Machine-learning estimates, not calculations

formula  symmetry  case  method  migration barrier [eV]
monoclinic hafnium oxide  P2₁/c, No. 14  vanadium interstitial migration, 3+ charge state  ML-predicted DFT (r2SCAN)  2.5
CdTe  F-43m  Sb migration by the interstitial mechanism, zinc-blende, charge +5  estimated DFT (r2SCAN)  1.54
zincblende boron nitride  F4̄3m, No. 216  Sr–vacancy pair moving on the B sublattice, 4- charge state  estimated DFT (r2SCAN)  3.73
wurtzite beryllium oxide  P6₃mc, No. 186  Cl–vacancy pair moving on the O sublattice, 1+ charge state  estimated DFT (r2SCAN)  5.03
zincblende aluminum arsenide  F4̄3m, No. 216  Cu–vacancy pair moving on the Al sublattice, 5- charge state  ML-estimated hybrid DFT (HSE06)  1.77
zincblende gallium arsenide  F4̄3m, No. 216  Nb interstitial migration, 3+ charge state  estimated DFT (r2SCAN)  1.67
fluorite-type nickel disilicide  Fm3̄m, No. 225  Co–vacancy pair moving on the Si sublattice  estimated DFT (r2SCAN)  1.82
rocksalt titanium nitride  Fm3̄m, No. 225  Au–vacancy pair moving on the N sublattice  ML-estimated DFT (r2SCAN)  4.07
SnO2  P42/mnm  Fe migration by the interstitial mechanism, rutile, charge +2  ML-DFT (r2SCAN)  0.76
bixbyite yttrium oxide  Ia3̄, No. 206  S–vacancy pair moving on the O sublattice, neutral charge state  estimated hybrid DFT (HSE06)  2.93
rutile germanium dioxide  P4₂/mnm, No. 136  Fe–vacancy pair moving on the Ge sublattice, 5- charge state  estimated DFT (r2SCAN)  2.47
3C-silicon carbide  F4̄3m, No. 216  Ru–vacancy pair moving on the Si sublattice, 4+ charge state  surrogate DFT (r2SCAN)  5.75